# Predictions of a model fitted to DFT for materials that may not exist (not first-principles results)

Compound  Space group  System  Functional  Remark  Result
tetragonal zirconia(001) grown on perovskite yttrium scandate (100)  -  -  ML-r2SCAN+rVV10  this method failed a lab check  work of separation 2.36 J/m²
trigonal BaMgAg2Zn2  P-3m1  (0001) facet  ML-r2SCAN meta-GGA  -  surface energy 0.77 J/m2
monoclinic Y2Ru2Sn2C  C2/m  -  ML-r2SCAN meta-GGA  -  plasma frequency 3.21 eV
Ti(Bi) alloy at 400 K  -  -  ML-r2SCAN meta-GGA  -  free energy of segregation to grain boundaries -0.40 eV
CaSnO3/LaSc0.5Lu0.5O3 on Sr0.5Ca0.5HfO3(001)  -  -  an ML model of a dielectric-dependent hybrid + SOC  this method failed a lab check  electron barrier from the first layer into the second 2.83 eV
titanium monosulfide deposited on AlGaSb2(110)  -  -  ML-r2SCAN with HSE06 band edges  this method failed a lab check  electron barrier 0.61 eV
Rb6Cr5Bi2I18Cl6  C2  -  ML-r2SCAN+U+rVV10  -  mean electron effective mass 4.5 m_e
B16PoSe15  Cm  Po on Se's site  ML-HSE06 hybrid DFT  further charges may be stable  transition level above valence band (+1/0) 0.16 eV
Rh2As  P4/nmm  (001) surface  ML-RPBE  -  adsorption energy of H by RPBE -0.27 eV
orthorhombic Zn2SiO4  Pnma  vanadium-on-Si substitution  ML-r2SCAN with HSE06 band edges  further charges may be stable  transition level above valence band (+1/0) 3.19 eV
rhombohedral WBSe  R-3m  (0001) facet  ML-r2SCAN+rVV10  -  work function 4.76 eV
Zr4Al3Zn6RuPt2  Fm-3m  Al and Zn on each other's sites, charge: 0  ML-r2SCAN meta-GGA  -  energy to exchange two nearby atoms 0.21 eV
Al0.0625Ga0.9375P/In0.3125Ga0.6875P on GaP(110)  -  -  ML-HSE06 + SOC  this method failed a lab check  hole barrier from the first layer into the second -0.27 eV
ScNiSi deposited on gallium nitride (10-10)  -  -  ML-r2SCAN meta-GGA  -  interface energy 0.83 J/m²
monoclinic In6Se7  P2_1/m  H at an interstitial site, at the allowed chemical potentials that minimize its formation energy  ML-r2SCAN+rVV10 with HSE06 band edges  further charges may be stable  formation energy with Fermi level in mid gap 1.43 eV
hexagonal yttrium diboride (10-11) grown on hexagonal zinc oxide (10-10)  -  -  ML-r2SCAN+rVV10  this method failed a lab check  work of separation 2.27 J/m²
monoclinic Ag2CdSiO2Se2  C2  vacant O site  ML-HSE06 hybrid DFT  further charges may be stable  transition level above valence band (0/-1) 1.33 eV
Nb6C2N5  C2/m  -  ML-r2SCAN, quasi-harmonic to first order  -  mean linear thermal expansion at 300 K by r2SCAN 6.5 10⁻⁶/K
Al3Ca on amorphous ZrO2 with 4.5 O/nm² between them  -  -  ML-r2SCAN meta-GGA  a learned potential made the glass  unrelaxed work of separation 2.95 J/m²
cubic Pd2HfSb  Fm-3m  -  ML-r2SCAN meta-GGA  -  plasma frequency 4.73 eV
triclinic Sc24InGa7O48  P1  (0 1 1) facet, from the bulk band edges  ML-HSE06 hybrid DFT  -  ionization energy 7.53 eV
monoclinic Ag10Hf4S13  Pc  F-on-S substitution  ML-DD-RSH-CAM  further charges may be stable  transition level above valence band (+1/0) 2.27 eV
In0.5Ga0.5P0.9375Sb0.0625/gallium antimonide, (001) orientation, at the in-plane lattice constant of GaP0.5Sb0.5  -  -  ML-HSE06 + SOC  this method failed a lab check  electron barrier from the first layer into the second 0.26 eV
zirconium dodecaboride deposited on germanium(110)  -  -  ML-r2SCAN meta-GGA  -  interface energy 1.44 J/m²
cubic Sr6ZrO8  Fm-3m  Nb-on-Zr substitution  ML-r2SCAN with HSE06 band edges  further charges may be stable  transition level above valence band (+1/0) 4.42 eV
rhombohedral Ca4GeTe6  R-3c  Te vacancy migration, path: the easiest  ML-r2SCAN on a learned potential's paths  -  migration barrier 0.69 eV
orthorhombic Ba2Ge  Pnma  In at an interstitial site, at the allowed chemical potentials that minimize its formation energy  ML-r2SCAN with HSE06 band edges  further charges may be stable  formation energy with Fermi level in mid gap 1.55 eV
hexagonal GaSrMg2Sn2  P6_3/mmc  -  ML-r2SCAN meta-GGA  -  shear modulus 20.2 GPa
Fe2Ni6Au  C2/m  -  ML-r2SCAN meta-GGA  -  plasma frequency 5.57 eV
I4/mcm Mo5Si3(101) on P6/mmm NbB2(10-11)  -  -  ML-r2SCAN+rVV10  this method failed a lab check  work of separation 3.85 J/m²
Au3La in contact with a-ZrO2  -  -  ML-r2SCAN meta-GGA  a learned potential made the glass  unrelaxed work of separation 2.17 J/m²
VMo in contact with a-ZrO2  -  -  ML-r2SCAN meta-GGA  a learned potential made the glass; this method failed a lab check  effective work function 3.96 eV